Estimated by a model fitted to DFT

{"compound": "anatase TiO2", "system": "nearest-neighbour pair of K at an interstitial site and one K atom in an interstitial position", "method": "ML-HSE06", "binding energy for E_F pinned at the host's own trapped hole's level [eV]": -0.07}
{"compound": "wurtzite ZnO", "space_group": "P63mc", "system": "Cl at a site normally held by O and a single Ti atom replacing Zn side by side", "method": "surrogate HSE06", "binding energy for all-neutral constituents [eV]": -0.77}
{"compound": "wurtzite AlN", "system": "nearest-neighbor pair of W replacing an Al atom and As substituting for N", "method": "estimated HSE06", "binding energy (positive if they attract) (Fermi level at mid-gap) [eV]": 0.86}
{"compound": "3C-SiC", "system": "copper interstitial next to a manganese interstitial", "method": "ML-estimated HSE06", "fixed-charge binding energy for Cu_i(+1) + Mn_i(+2) → Cu_i–Mn_i(+3) [eV]": -0.41}
{"compound": "α-quartz SiO2", "system": "H_i-Na_i pair", "method": "ML-predicted HSE06", "binding energy (attraction positive) for H_i(-1) + Na_i(+1) → H_i–Na_i(0) [eV]": 1.76}
{"compound": "monoclinic HfO2", "system": "N_i-N_i pair", "method": "estimated HSE06", "binding energy of the +4 complex [eV]": -0.1}
{"compound": "diamond", "system": "complex of a single K interstitial and the N-on-C substitution at nearest-neighbour separation", "method": "ML-estimated HSE06", "binding energy at E_F = the conduction band's bottom [eV]": 2.66}
{"compound": "germanium", "system": "substitutional arsenic on the germanium sublattice next to a Mn_i interstitial", "method": "surrogate HSE06", "binding energy (positive if they attract) (As_Ge(+1) + Mn_i(0) → As_Ge–Mn_i(+1)) [eV]": 0.14}
{"compound": "monoclinic ZrO2", "system": "nearest-neighbor pair of interstitial Cu and a V_O vacancy", "method": "estimated HSE06", "binding energy (positive if they attract) (Fermi level at mid-gap) [eV]": 0.26}
{"compound": "theta-Al2O3", "system": "Ga on Al's site next to interstitial N", "method": "estimated HSE06", "binding energy (positive if they attract) (Fermi level at mid-gap) [eV]": 0.01}
{"compound": "crystalline InGaZnO4, with Ga and Zn ordered in rows", "system": "Be on Zn's site next to N on O's site", "method": "ML-HSE06", "binding energy (positive if they attract) (between neutral defects) [eV]": -0.01}
{"compound": "rutile GeO2", "system": "C on O's site next to C on O's site", "method": "ML-HSE06", "pair binding energy at total charge +6 [eV]": 1.68}